## hexagonal Hf<sub>2</sub>Nb<sub>3</sub>Os (P6<sub>3</sub>/mmc)
ML-r²SCAN results
bulk modulus: 183 GPa